# Output of a DFT surrogate for real and hypothetical materials (not first-principles results)

We ran ML-r²SCAN+rVV10 on Bi2CuSbSe5 (Pnma) and found that its hole mass is 1.4 m_e.

When LaZrNi8B2 (P6/mmm) is calculated with ML-DFT-r2SCAN, the predicted band gap is 0.0 eV.

When a-Al2O3-SiO2-B2O3 (molar ratio 38.6:48.5:12.9) is calculated with ML-r²SCAN+rVV10 (remark: a learned potential made the glass), the density is 2.6 g/cm³.

When magnesium at the bismuth position (MgBi) in BiScS3 (P21/m) is calculated with ML-r²SCAN+rVV10 with HSE06 band edges (remark: further charges may be stable), the transition level above valence band (0/-1) is 0.1 eV.

When Sr15Th16O45(TeO3) (P1) is calculated with ML-DFT-HSE06, the predicted band gap is 3.0 eV.

We ran ML-DFT-r2SCAN on an amorphous SiO2–HfO2 dielectric stack incorporating a layer of W–V–O with cation fractions of 50% W and 50% V (remark: a learned potential made the glass; this method failed a lab check; the HfO2 is largely crystalline) and found that its threshold shift is -0.22 V.

We ran ML-DFT-r2SCAN on a-Nb2O5-B2O3-WO3 (molar ratio 55.7:18.3:26.1) (remark: a learned potential made the glass) and found that its static dielectric constant is 16.

When the interface of InAsP (P content 12.5%) with In0.1875Al0.8125As0.6875Sb0.3125 on InAs(001) is calculated with ML-HSE06 + spin-orbit coupling (remark: this method failed a lab check), the electron barrier from the first layer into the second is 1.0 eV.

We ran ML-DFT-HSE06 on Tl2Ti(IO3)6 (R-3) and found that its predicted band gap is 3.8 eV.

When nitrogen at the selenium position (NSe) in GaSe (P63/mmc) (in the growth that favours it most) is calculated with ML-r²SCAN+rVV10 with HSE06 band edges (remark: further charges may be stable), the formation energy with Fermi level in mid gap is 1.5 eV.

We ran ML-DFT-r2SCAN on a (512) slab of Ba3HfZr2N6 (C2/m) (from the bulk band edges) and found that its ionization potential is 2.3 eV.

We ran ML-r²SCANh on Be2SnSiAs4 (I-4) (remark: without LO-TO splitting) and found that its highest zone-center phonon frequency is 554 cm⁻¹.

When Tb2RuAs6 (Pbam) is calculated with ML-DFT-r2SCAN, the bulk modulus is 99 GPa.

We ran ML-DFT-HSE06 on InMoO4Br (Cc) and found that its predicted band gap is 3.5 eV.

When GdAcV2O8 (I-4m2) is calculated with ML-DFT-r2SCAN, the mean electron effective mass is 1.2 electron masses.

We ran ML-DFT-r2SCAN on SrSO4 (Cmcm) and found that its hole mass is 4 m_e.